Machine-learning estimates, not calculations

At the ML-predicted HSE06 level, the nearest-neighbour pair of substitutional Be on the Si site and one Ca atom in place of a host Si atom in low quartz (SiO2) (remark: shallow levels aren't counted) shows a +2/+1 ionization level above the VBM of 0.06 eV.
At the estimated HSE06 level, a single Ti atom replacing Zr adjacent to the P-on-O substitution in baddeleyite (ZrO2) (remark: shallow levels aren't counted) shows a thermodynamic charge transition level (+5/+3) from the valence band of 2.11 eV.
At the surrogate r2SCAN level, Ta in interstitial configuration in charge state 0 in wurtzite BeO shows a migration barrier of 1.88 eV.
At the ML-estimated r2SCAN level, vacancy-mediated C diffusion in GaP (F-43m) (zinc-blende, on P's site, paired with a vacancy of P, charge 0) shows a migration barrier of 2.67 eV.
At the surrogate r2SCAN level, I migration by the interstitial mechanism in HfO2 (Pca21) (polar orthorhombic, charge +3) shows a diffusion barrier of 1.75 eV.
At the estimated HSE06 level, a nearest-neighbor pair of an O interstitial and Mg at a Hf site in HfZrO4 (Pc) (an ordered alloy) (remark: shallow levels aren't counted) shows a E(+1/0) − E_VBM of 0.84 eV.
At the ML-estimated HSE06 level, a nearest-neighbor pair of barium on the boron site and an As_N substitution in bulk hexagonal BN (remark: shallow levels aren't counted) shows a thermodynamic 0/-1 level above the valence band of 3.5 eV.
According to ML-estimated HSE06, the nearest-neighbour pair of Y at a site normally held by Ga and a vacancy on the Ga sublattice in crystalline InGaZnO4, with Ga and Zn ordered in rows has a complex binding energy for total charge -3 of 0.43 eV.
According to ML-estimated HSE06, the nearest-neighbour pair of substitutional Sn on the In site and an interstitial Mn atom in bixbyite In2O3 (Ia-3) has a fixed-charge binding energy (q = +1) of -0.01 eV.
At the estimated HSE06 level, Ta on Ga's site next to interstitial Ga in β-Ga2O3 (C2/m) shows a binding energy for Ta_Ga(0) + Ga_i(+1) → Ta_Ga–Ga_i(+1) of 0.69 eV.
At the surrogate hybrid DFT (HSE06) level, Sb on Si's site next to interstitial vanadium (V, which isn't a vacancy) in diamond cubic Si (Fd-3m) shows a binding energy of the complex for Fermi level at the valence band maximum (isolated defects minus complex) of -0.63 eV.
At the estimated r2SCAN level, interstitial Mo diffusion in AlN (P63mc) (wurtzite, charge +3) shows a migration enthalpy of 2.1 eV.
At the estimated HSE06 level, one Hf atom in place of a host Ga atom paired with a single Be interstitial at nearest-neighbour distance in wurtzite GaN (remark: shallow levels aren't counted) shows a transition level below conduction band (+3/+1) of 0.36 eV.
At the ML-HSE06 level, the P_Ge-Cr_i pair in diamond-cubic Ge shows a binding energy (positive if they attract) (Fermi level at the valence band's top) of -0.3 eV.
According to surrogate HSE06, substitutional Sc on the Ga sublattice next to the As vacancy in zinc-blende GaAs (F-43m) has a binding energy of the pair in charge state +1 of 0.51 eV.
According to surrogate HSE06, B on Si's site next to Co on C's site in 4H-SiC (P63mc) (remark: shallow levels aren't counted) has an energy of the +1/0 transition above the valence band top of 1.08 eV.
At the ML-HSE06 level, the Lu-on-Sn substitution and the In-on-Sn substitution side by side in cassiterite (SnO2) shows a charge-conserving binding energy for In_Sn(-1) + Lu_Sn(-1) → In_Sn–Lu_Sn(-2) of -0.39 eV.
According to ML-estimated HSE06, substitutional W on the Ti site as a nearest neighbour of a vacancy on the O sublattice in rutile TiO2 has a fixed-charge binding energy (q = 0) of 0.42 eV.
At the estimated HSE06 level, C substituting for O and Be occupying one Mg site on neighbouring sites in B1 MgO shows an energy lowering upon pairing, Be_Mg(0) + C_O(+6) → Be_Mg–C_O(+6) of 2.34 eV.
According to surrogate HSE06, Si_i carrying total charge +4 in bulk 2H-MoS2 has a rate-limiting migration barrier of 1.55 eV.
At the surrogate HSE06 level, a nearest-neighbor pair of Mo substituting for Zn and Li substituting for Zn in wurtzite ZnO (P63mc) shows a complex binding energy for total charge +1 of 1.02 eV.
According to ML-estimated HSE06, the 1NN complex of the Sn_Si substitutional defect with one Sn atom in place of a host Si atom in beta-Si3N4 (remark: shallow levels aren't counted) has a 0/-2 level, VBM-referenced of 4.11 eV.
At the surrogate HSE06 level, carbon in place of one phosphorus atom paired with lutetium on the indium site in cubic InP (F-43m) (remark: shallow levels aren't counted) shows an energy of the 0/-1 transition below the conduction band bottom of 1.27 eV.
According to ML-HSE06, a nearest-neighbor pair of a Ni atom at an interstitial site and Ca replacing a Si atom in orthorhombic Si2N2O (remark: shallow levels aren't counted) has a E_C − ε(0/-1) of 4.52 eV.
According to surrogate HSE06, a complex of C at a site normally held by As and Re on the B sublattice at nearest-neighbour separation in zinc-blende BAs (remark: shallow levels aren't counted) has a ε(+1/0) referenced to the valence band edge of 0.99 eV.
At the estimated HSE06 level, a single Lu atom replacing In directly beside P substituting for As in CuAu-I ordered InGaAs2 (P-4m2) (an ordered alloy) shows a neutral binding energy of 0.06 eV.
According to estimated HSE06, N at a site normally held by O in the first coordination shell of Sr substituting for Al in corundum (Al2O3) (remark: shallow levels aren't counted) has a position of the +4/+3 level above the VBM of 0.58 eV.
According to ML-predicted HSE06, a complex of Ti in place of one W atom and a Cr_i interstitial in 2H-WS2 has a binding energy evaluated at the valence band's top of 1.47 eV.
According to surrogate r2SCAN, interstitial Cr diffusion in CdTe (F-43m) (zinc-blende, charge +2) has a rate-limiting migration barrier of 0.7 eV.
At the ML-predicted r2SCAN level, the interstitial As atom in charge state +2 in ZnSe (F-43m) (zinc-blende) shows a kinetic barrier to long-range diffusion of 0.65 eV.
At the ML-predicted r2SCAN level, C migration by the interstitial mechanism in La2O3 (P-3m1) (hexagonal, charge 0) shows a migration enthalpy of 1.64 eV.
According to ML-predicted HSE06, one F atom in place of a host O atom as a nearest neighbour of the Ag_Sc substitutional defect in cubic Sc2O3 (Ia-3) (remark: shallow levels aren't counted) has a charge transition level (+2/+1) below the conduction band minimum of 5.44 eV.